Surrogate-model predictions

Calculations on P4/mmm Ba2Nb5O9(001) on P-6m2 MoC(10-10) with estimated r2SCAN+rVV10 yield a work of separation of 3.11 J/m2.